Machine-learning estimates, not calculations

2H-MoS₂ (space group P6₃/mmc), Ca_Mo–Ca_Mo center by estimated DFT-HSE06 → association energy (positive = bound) for neutral pair from neutral constituents 1.74 eV